These calculated values have been blurred a little, so none is exact

monoclinic HfO2, In substituting for Hf beside substitutional Ba on the Hf sublattice | approximate HSE06 | binding energy when E_F lies at mid-gap: 0.07 eV
4H-SiC in P63mc, Ga_Si-Mg_Si complex | approximate HSE06 | binding energy of the complex formed via Ga_Si(-1) + Mg_Si(0) → Ga_Si–Mg_Si(-1): 0.21 eV
alpha-GaN, nearest-neighbor pair of substitutional Zn on the Ga sublattice and a S atom occupying a N site | approximate HSE06 | binding energy (positive if they attract) (between neutral defects): 3.82 eV
α-Al2O3, La substituting for Al adjacent to C occupying one O site | approximate HSE06 (remark: C_O–La_Al(+6) may not be converged; the host may rearrange around C_O–La_Al(+6); C_O(+6) may not be converged) | reaction energy gain for C_O(+6) + La_Al(0) → C_O–La_Al(+6): 2.47 eV